Predictions of a model fitted to DFT for materials that may not exist (not first-principles results)

[ML-r2SCAN+U] monoclinic lithium iron tantalum oxide Li4FeTaO6 [P2/m], temp. 300 K: κ_lat without phonon-isotope scattering = 3.5 W/m·K
[ML-DFT (r2SCAN)] rhombohedral Gd4Ge3Te12 [R3c], temp. 300 K: κ_lat without phonon-isotope scattering = 0.37 W/m·K
[ML-DFT (r2SCAN)] orthorhombic lead titanium oxide PbTiO4 [C222]: r2SCAN-BTE orientationally averaged lattice thermal conductivity at 300 K in the isotopically pure limit = 5.6 W/m·K
[ML-DFT (r2SCAN)] rhombohedral magnesium gallium selenide Mg3Ga2Se6 [R3], temp. 300 K: κ_lat without phonon-isotope scattering = 4.6 W/m·K
[ML-DFT (r2SCAN)] monoclinic magnesium potassium fluoride MgKF5 [C2/c], temp. 300 K: κ_lat without phonon-isotope scattering = 1.71 W/m·K
[ML-DFT (r2SCAN)] In2Ga3N5 [P21]: r2SCAN-BTE orientationally averaged lattice thermal conductivity at 300 K in the isotopically pure limit = 61 W/m·K
[ML-DFT (r2SCAN)] rhombohedral Sr8SiB2Pt7O20 [R-3], temp. 300 K: κ_lat without phonon-isotope scattering = 1.60 W/m·K
[ML-DFT (r2SCAN)] orthorhombic Sr2AsN3 [Imm2], temperature: 300: r2SCAN-BTE orientationally averaged lattice thermal conductivity at 300 K in the isotopically pure limit = 5.5 W/m·K
[ML-DFT (r2SCAN)] orthorhombic C2AlN3 [Cmc21], temperature: 300: r2SCAN-BTE orientationally averaged lattice thermal conductivity at 300 K in the isotopically pure limit = 23.3 W/m·K
[ML-r2SCAN+rVV10] orthorhombic barium lead sulfide BaPb3S4 [Cmmm], temp. 300 K: κ_lat without phonon-isotope scattering = 1.27 W/m·K
[ML-DFT (r2SCAN)] C9H9ClO3 [P2], at 300 K: κ_lat without phonon-isotope scattering = 1.50 W/m·K
[ML-r2SCAN+rVV10] triclinic Sb2OS2 [P-1], temp. 300 K: κ_lat without phonon-isotope scattering = 2.15 W/m·K